BiCaF₁₂LiMg (#2)
functional: ML-DFT (r2SCAN)
shear modulus G: 16.3 GPa

ZrTa2AlC2 (P63/mmc)
functional: ML-DFT (r2SCAN)
shear modulus G: 148 GPa

Ca5Mn2N6 (C2/c)
functional: ML-DFT (r2SCAN)
shear modulus G: 46.8 GPa

BaMg₃ (#139)
functional: ML-DFT (r2SCAN)
shear modulus G: 13.4 GPa